Crystal, Space group, Case, Functional, Remark, Valence band maximum below the vacuum level [eV]
orthorhombic InAc3Se6, Cmc2_1, (110) slab, ML-r2SCAN+rVV10, -, 5.06
rhombohedral Ca2GeTa2O9, R3c, (11-20) slab, ML-r2SCAN, -, 6.96
orthorhombic TiBiO3, Pnma, (010) slab, ML-r2SCAN+U, -, 3.64
SiTc2S6, P42/mnm, (110) surface, ML-r2SCAN, -, 5.73
monoclinic C16H18Br2Sn, P2_1, (010) slab, ML-r2SCAN+rVV10, -, 5.59
monoclinic AlGaO3, C2/c, (22-1) slab, ML-r2SCAN+U, -, 7.28
Sr8Tm7Cu8BiS24, Cmcm, (010) surface, ML-r2SCAN, 4f levels left out, 3.69
monoclinic C4H7KO6, Cc, (010) slab, ML-r2SCAN+rVV10, -, 5.80